# Values estimated by a neural network for materials that may not exist

formula & theory & remark & dens. [g/cm3] \\
\hline
melt-quenched amorphous Ti-Pb-O (cation ratio Ti:Pb = 89:11) & ML-r²SCAN+rVV10 & a learned potential made the glass & 4.61 \\
melt-quenched amorphous Se-As-In (34 at.% As and 3 at.% In, balance Se) & ML-r²SCAN+rVV10 & a learned potential made the glass & 4.49 \\
melt-quenched amorphous aluminum silicon hafnium oxide (Al$_{0.57}$Si$_{0.32}$Hf$_{0.11}$O$_{1.715}$) & ML-r²SCAN+rVV10 & a learned potential made the glass & 3.64 \\
melt-quenched amorphous Se-Ge-S (20 at.% Ge and 9 at.% S, balance Se) & ML-r²SCAN+rVV10 & a learned potential made the glass & 3.97 \\
melt-quenched amorphous Se-In (34 at.% In, balance Se) & ML-r²SCAN+rVV10 & a learned potential made the glass & 5.39 \\
a-Ni-P (28 at.% P, balance Ni) & ML-DFT (r2SCAN) & a learned potential made the glass & 7.70 \\
amorphous Ni60Pd40 & ML-DFT (r2SCAN) & a learned potential made the glass & 10.36 \\
melt-quenched amorphous AlLaYON (36.1 at.% Al, 4.3 at.% La, 2.6 at.% Y, 42.2 at.% O and 14.8 at.% N) & ML-r²SCAN+rVV10 & a learned potential made the glass & 3.71 \\